Estimates for ideal, clean interfaces

Compound; Theory; Remark; Interfacial work of separation [J/m2]
cubic LuMg(100)/orthorhombic CuSbS2(001) interface; estimated r²SCAN+rVV10; this method failed a lab check: work of separation; 4.31
Pm-3m MgPd(100) on Fm-3m AgCl(110); estimated r²SCAN+rVV10; this method failed a lab check: work of separation; 1.76
tetragonal Cs2HgO2(001)/orthorhombic In4Te3(010) interface; estimated r²SCAN+rVV10; -; 0.34
cubic DyH2(111)/orthorhombic CaSO4(100) interface; estimated r²SCAN+rVV10; this method failed a lab check: work of separation; 0.85
Fm-3m Au(100) on Fm-3m ZrB12(110); estimated r²SCAN+rVV10; -; 2.95
trigonal ZrS2(0001)/tetragonal BaSe3(100) interface; estimated r²SCAN+rVV10; -; 0.24
antifluorite Na2O(111)/ε-GaSe(0001) interface; estimated r²SCAN+rVV10; -; 0.29
cubic ZrO2(111)/hexagonal InN(0001)B interface; estimated r²SCAN+rVV10; -; 2.27